Machine-learning estimates, not calculations

compound  method  remark  result
LiGa(111)/MoSe2(0001) stack  ML-r²SCAN+rVV10  this method failed a lab check: work of separation  work per unit area to separate the interface into two free surfaces 0.52 J m-2
Bi4Se3(0001)/Mo(110) stack  ML-r²SCAN+rVV10  -  work per unit area to separate the interface into two free surfaces 2.23 J m-2
hexagonal NbN(10-11)/RbHoS2(0001) stack  ML-r²SCAN+rVV10  this method failed a lab check: work of separation  work per unit area to separate the interface into two free surfaces 0.34 J m-2
TaP(101)/Os(10-11) stack  ML-r²SCAN+rVV10  -  work per unit area to separate the interface into two free surfaces 5.17 J m-2
HoHg(110)/Ba2ZnSb2(010) stack  ML-r²SCAN+rVV10  this method failed a lab check: work of separation  work per unit area to separate the interface into two free surfaces 1.05 J m-2
NdMg2(111)/Ti3InN(111) stack  ML-r²SCAN+rVV10  -  work per unit area to separate the interface into two free surfaces 2.73 J m-2
NiAs(10-11)/cubic C(100) stack  ML-r²SCAN+rVV10  this method failed a lab check: work of separation  work per unit area to separate the interface into two free surfaces 3.61 J m-2
Ru7B3(10-10)/PtIn2(111) stack  ML-r²SCAN+rVV10  -  work per unit area to separate the interface into two free surfaces 3.02 J m-2
MgAg(110)/HfSiO4(110) stack  ML-r²SCAN+rVV10  this method failed a lab check: work of separation  work per unit area to separate the interface into two free surfaces 0.83 J m-2
Ba3SnO(100)/Co2FeAl(100) stack  ML-r²SCAN+rVV10  -  work per unit area to separate the interface into two free surfaces 2.29 J m-2
Fm-3m NiSi2(110) on Pm-3m Ti3InN(100)  ML-r²SCAN+rVV10  -  work per unit area to separate the interface into two free surfaces 2.93 J m-2
Pm-3m RuAl(110) on Pm-3m K3OI(110)  ML-r²SCAN+rVV10  this method failed a lab check: work of separation  work per unit area to separate the interface into two free surfaces 0.46 J m-2
Ti2AlC(0001)/Hf(10-10) stack  ML-r²SCAN+rVV10  -  work per unit area to separate the interface into two free surfaces 3.92 J m-2
MnAs(10-10)/Bi2GeO5(100) stack  ML-r²SCAN+rVV10  this method failed a lab check: work of separation  work per unit area to separate the interface into two free surfaces 1.31 J m-2
Pnma Ru2Si(001) on Fm-3m Rh(110)  ML-r²SCAN+rVV10  -  work per unit area to separate the interface into two free surfaces 4.52 J m-2
Ni3Si(111)/PbSe(111) stack  ML-r²SCAN+rVV10  this method failed a lab check: work of separation  work per unit area to separate the interface into two free surfaces 1.07 J m-2
P63/mmc PtSb(10-10) on Pm-3m SrMg(100)  ML-r²SCAN+rVV10  -  work per unit area to separate the interface into two free surfaces 1.92 J m-2
HfB2(10-11)/IrO2(110) stack  ML-r²SCAN+rVV10  -  work per unit area to separate the interface into two free surfaces 3.57 J m-2
Fd-3m LiGa(110) on Im-3m V(110)  ML-r²SCAN+rVV10  -  work per unit area to separate the interface into two free surfaces 3.39 J m-2
R3m NiS(11-20) on Fm-3m Pt(100)  ML-r²SCAN+rVV10  -  work per unit area to separate the interface into two free surfaces 2.55 J m-2
CoGe2(110)/Y2C(10-14) stack  ML-r²SCAN+rVV10  -  work per unit area to separate the interface into two free surfaces 2.59 J m-2
VH2(111)/RuAl(100) stack  ML-r²SCAN+rVV10  -  work per unit area to separate the interface into two free surfaces 4.39 J m-2
Ir3Si4(100)/Pt2Si(101) stack  ML-r²SCAN+rVV10  -  work per unit area to separate the interface into two free surfaces 2.86 J m-2
MoP2(010)/ZnTe(110) stack  ML-r²SCAN+rVV10  this method failed a lab check: work of separation  work per unit area to separate the interface into two free surfaces 0.48 J m-2
LaPd3(111)/Pd(100) stack  ML-r²SCAN+rVV10  -  work per unit area to separate the interface into two free surfaces 3.2 J m-2
Pnma MoGe2(001) on P-3m1 Li2CeP2(0001)  ML-r²SCAN+rVV10  this method failed a lab check: work of separation  work per unit area to separate the interface into two free surfaces 1.53 J m-2
Zn(0001)/molybdenum disilicide-type WSi2(101)  ML-r²SCAN+rVV10  this method has passed no lab check, and failed one on pairs that react  reversible work per unit area to separate the interface into two free surfaces 1.87 J m-2
LiGa(100)/SrAgP(10-10) stack  ML-r²SCAN+rVV10  this method failed a lab check: work of separation  work per unit area to separate the interface into two free surfaces 0.98 J m-2
R-3 CaPtF6(01-12) on I-42d SiO2(101)  ML-r²SCAN+rVV10  -  work per unit area to separate the interface into two free surfaces 1.48 J m-2
Pmmn TaNi3(100) on I-42d SiO2(101)  ML-r²SCAN+rVV10  this method failed a lab check: work of separation  work per unit area to separate the interface into two free surfaces 2.43 J m-2
Li(110) on S-ended Ti2SC(0001) (211 MAX structure)  ML-r²SCAN+rVV10  this method has passed no lab check, and failed one on pairs that react  reversible work per unit area to separate the interface into two free surfaces 2.94 J m-2
TiH2(112)/WN(10-10) stack  ML-r²SCAN+rVV10  -  work per unit area to separate the interface into two free surfaces 2.63 J m-2